Estimates, from a fitted model

ML-estimated band gap [eV]:
RbIn₅Te₆ is 1.0
Sn₀.₁₆Ge₀.₈₄Te is 0.60
KNa₅S₃ (P-62c, No. 190) is 2.8
RbLiPS₃ is 3.7
Se₂AsTe is 1.2
Fe₀.₉₆Mn₀.₀₄Si is 0.12
Y0.7La0.3O0.7H1.6 is 2.8
Sc3ClO4 is 5.6